Predictions of a model fitted to DFT for known or invented materials (not calculations):

ML-HSE06 gives ordered Sr0.8Ca0.2Te in No. 7 a n of 2.3.
ML-HSE06 predicts that Au1 Na2 P1 in No. 63 has a n of 3.3.
ML-HSE06 predicts that Co1 F6 La1 in No. 12 has a n of 1.62.
ML-HSE06, on the structure from r2SCAN, of the electrons alone, at long wavelengths predicts that triclinic NiV2O6 has a n of 2.3.
ML-HSE06, of the electrons alone, at long wavelengths gives Ge2 Hg1 O7 Zr2 in No. 2 a n of 2.1.
ML-HSE06 gives MgV3N6 in P1 a n of 3.1.
ML-HSE06, of the electrons alone, at long wavelengths predicts that Ba3ZnTiWO9 in P3m1 has a n of 2.1.
ML-r2SCAN gives Ac1 Cl1 Cr1 O4 in No. 12 a n of 1.9.
ML-r2SCAN, of the electrons alone, at long wavelengths predicts that Ca3 Cd1 Ge1 O12 Si3 in No. 20 has a n of 1.7.
ML-r2SCAN, of the electrons alone, at long wavelengths predicts that In1 O6 Pd1 Ta1 in No. 102 has a n of 2.6.
ML-r2SCANh, of the electrons alone, at long wavelengths gives Al1 B6 Ca6 O18 Y1 in No. 148 a n of 1.7.
ML-HSE06 gives C10H2N4O8Pb3 in No. 15 a n of 1.9.
ML-r2SCAN+U and HSE06 gives Co2 O4 Ti1 in No. 62 a n of 2.1.
ML-HSE06 gives Mo1 O4 Zn1 in No. 62 a n of 1.9.
ML-HSE06 gives langasite-type La3Zn3Ge2SbO14 a n of 1.9.
ML-HSE06 gives Co2 Na3 O6 Sc1 in No. 12 a n of 2.0.